Machine-learning estimates, not calculations

Within ML-predicted HSE06 hybrid DFT, a S dopant on a C site paired with a Cl dopant on a C site in 3C-silicon carbide in #216 is found to have a pair binding energy (positive means attraction) for Cl_C•• + S_C•• ⇌ (Cl_C–S_C)•••• of -1.71 eV.
Be in an interstitial position paired with a Ti dopant on a Ga site in monoclinic gallium oxide was studied in ML-HSE06 hybrid DFT, where its pair binding energy (positive means attraction) for Fermi level at the host's own trapped hole's level equals -0.76 eV.